Compound	Space group	System	Theory	Remark	Result
LuErO3	P2	-	ML-r2SCAN meta-GGA	-	ε(0) 14
amorphous Zr58Al42 oxynitride with 10% N	-	-	ML-r²SCAN+rVV10	a learned potential made the glass	ΔE_form -3.3 eV/atom
CrGa2	P4/mmm, #123	-	ML-r2SCAN meta-GGA	-	electrical resistivity at 300 K 30 μΩ-cm
Zr2MgAl3	P63/mmc	-	ML-r2SCAN meta-GGA	-	intraband plasma frequency 2.7 eV
CdIn2S4	Imma	-	ML-HSE06, on the structure from r²SCANh	-	optical dielectric constant ε∞ calculated with HSE06 6.3
InAsP (P fraction 0.9375)/GaAsSb (Sb fraction 0.125), strained to GaSb (001)	-	-	ML-HSE06+SOC	this method failed a lab check	valence band offset of InAs0.0625P0.9375 with respect to GaAs0.875Sb0.125 -0.6 eV
F-43m InAs(110)/P-3m1 SrMg2Bi2(0001) stack	-	-	ML-r²SCAN+rVV10	this method failed a lab check	work of separation W_sep 0.7 J/m^2
ReO2F3 (rhenium dioxide trifluoride)	P2_1/c, #14	(110) slab	ML-r²SCAN+rVV10	-	surface energy per unit area 0.2 J/m^2
amorphous Cu59La23Si18 oxynitride with 24% N	-	-	ML-r²SCAN+rVV10	a learned potential made the glass	ΔE_form -2.0 eV/atom
C6H14F5MoS2O2	P-1, #2	-	ML-r²SCAN+rVV10	-	estimated bandgap energy 1.9 eV
Co3RhTi4	P4/mmm, #123	-	ML-r2SCAN meta-GGA	-	intraband plasma frequency 3.8 eV
K2Nb3SbO11	C2/c	neutral O vacancy, O-rich	ML-r2SCAN meta-GGA	-	formation energy E_f 3.1 eV
Zn (zinc)	I4/mmm, #139	isolated Bi impurity	ML-r2SCAN meta-GGA	-	solution energy relative to the elemental solute 1.4 eV
CdO8SrU2	R-3m, #166	-	ML-r2SCAN meta-GGA	-	mh* 1.9 m_0
Bi(0001)/YAlO3(001) interface	-	-	ML-r²SCAN+rVV10 with HSE06 band edges	-	barrier height ΦBn 3.8 eV
Ca2Cu2PSb	P-6m2, #187	(11-20) slab	an ML model of the study of adsorption in HSE06+D4 (starting from r²SCAN's structures)	-	S adsorption energy (HSE06+D4) -1.8 eV